Lab notebook, p. 12: Sb1.4Al0.6Se3, ML-estimated refractive index = 3.6
ML-estimated refractive index of RbNaZnO2 at 300 K: 1.74